{"compound": "cubic Mo₈Fe₃TiTa₁₂", "space_group": "F4̄3m", "method": "ML-DFT (r2SCAN)", "estimated energy band gap [eV]": 0.00}
{"compound": "rhombohedral In₂Zn₃O₆", "space_group": "R3m", "system": "(112̄0) surface", "method": "ML-r2SCAN+U", "ionization potential [eV]": 5.99}
{"compound": "VSe₂ contact to monolayer GaS", "method": "ML-r2SCAN+rVV10 with HSE06 band edges", "remark": "this method failed a lab check", "Ec − EF at the interface [eV]": 1.58}
{"compound": "triclinic Zn₁₁PdO₁₆", "space_group": "P1̄", "method": "ML-DFT (r2SCAN)", "estimated energy band gap [eV]": 0.72}
{"compound": "V2Cr2Fe2As3", "space_group": "P3m1", "method": "ML-DFT (r2SCAN)", "estimated energy band gap [eV]": 0.00}
{"compound": "Pnma Mg₂SiO₄(100)/R3̄m Bi(0001), coincidence cell 2", "method": "ML-r2SCAN+rVV10", "remark": "this method failed a lab check", "work of separation per unit area [J/m²]": 0.46}
{"compound": "amorphous Ga–Ge–Te–S (5 at.% Ga, 47 at.% Ge, 12 at.% Te and 36 at.% S)", "method": "an ML model of a learned potential", "dens. [g/cm³]": 4.15}
{"compound": "3C-SiC(110) covered by YGa₂", "method": "ML-r2SCAN with HSE06 band edges", "remark": "this method failed a lab check", "Ec − EF at the interface [eV]": 0.73}
{"compound": "Fm3̄m SrF₂(111)/I222 Ag₂BaSnS₄(010) heterojunction", "method": "ML-r2SCAN+rVV10 with HSE06 band edges", "valence band offset ΔEv (positive if lower in Ag₂BaSnS₄) [eV]": -4.76}
{"compound": "PbFCl-type NdSF", "system": "(001) surface", "method": "ML-r2SCAN+rVV10", "remark": "4f levels left out", "ionization potential [eV]": 6.76}
{"compound": "film of Pmmn Cu₃Sn(100) on P3̄m1 MgBr₂(0001)", "method": "ML-r2SCAN+rVV10 with HSE06 band edges", "remark": "this method failed a lab check", "Ec − EF at the interface [eV]": 2.00}
{"compound": "BAs(001) covered by InP₃", "method": "ML-DFT (r2SCAN)", "interface energy [J/m²]": 0.76}